Estimated by a model fitted to DFT

Calculations on Ca on In's site next to a vacancy of O in bixbyite In2O3 (Ia-3) with ML-estimated HSE06 (remark: shallow levels aren't counted) yield a charge-state transition level (+1/+2) referenced to the VBM of 0.07 eV.

Calculations on Nb on Ga's site next to a vacancy of Ga in wurtzite GaN (P63mc) with ML-predicted HSE06 (remark: shallow levels aren't counted) yield a charge-state transition level (-1/0) under the CBM of 1.42 eV.

With ML-estimated HSE06, we obtain for Ca_Ga-La_In in CuAu-I ordered In0.5Ga0.5As (P-4m2) (modeled as an ordered alloy) a binding energy for neutral defects (positive if bound) of -0.02 eV.

With estimated HSE06, we obtain for Be_Si-Bi_Si in Si-I a binding energy for Fermi level in the middle of the gap (positive if bound) of 1.23 eV.

With estimated HSE06, we obtain for F_O-La_Si in hafnon (HfO4Si) (remark: shallow levels aren't counted) a charge-state transition level (+2/+3) referenced to the VBM of 0.05 eV.

With ML-predicted r²SCAN, we obtain for vacancy-mediated bromine diffusion on the oxygen sublattice in O2Si (P3221) (α-quartz, q = +3) a migration barrier of 3.51 eV.

With surrogate HSE06, we obtain for Sc_Hf-Fe_i in monoclinic HfO2 (remark: shallow levels aren't counted) a charge-state transition level (+2/+3) referenced to the VBM of 1.08 eV.

Calculations on diffusion of interstitial zinc in ordered Si0.5Ge0.5 (F-43m) (ordered zinc-blende, q = +1) with ML-r²SCAN yield a migration barrier of 0.48 eV.